Estimates from a network trained on simulations for real and hypothetical materials (not simulated directly).

ML-r²SCAN+U predicts that Sn2ErTaO6 (space group R3) (remark: without LO-TO splitting) has a top optical phonon of 780 cm⁻¹.

an ML model of a dielectric-dependent hybrid with spin–orbit coupling predicts that the LaGa0.25Y0.75O3/KTaO3 heterojunction grown on SrZrO3(001) (remark: this method failed a lab check) has an electron barrier from the first layer into the second of -2.7 eV.

an ML model of a dielectric-dependent hybrid with spin–orbit coupling predicts that β-Al0.5In0.5GaO3/β-Ga2O3 on β-Al0.25Ga1.75O3(001) (remark: this method failed a lab check) has a hole barrier from the first layer into the second of 0.2 eV.

ML-HSE06 with spin–orbit coupling predicts that the GaAsSb (Sb content 43.75%)/InAlAs (In content 50%) heterojunction grown on InP(001) (remark: this method failed a lab check) has an electron barrier from the first layer into the second of 0.1 eV.

ML-DFT-r2SCAN predicts that AlGa3As2P2 (space group P-1) has a shear modulus of 50 GPa.

ML-DFT-r2SCAN predicts that MgGa5Fe5Ru (space group P4/mmm) has a resistivity at 300 K of 39 μΩ cm.

ML-DFT-r2SCAN gives La5Ga3 (space group P6_3/mcm) (remark: without LO-TO splitting) a top optical phonon of 149 cm⁻¹.

ML-DFT-r2SCAN gives PtBe4Al (space group R-3m) a plasma energy in r2SCAN of 5.1 eV.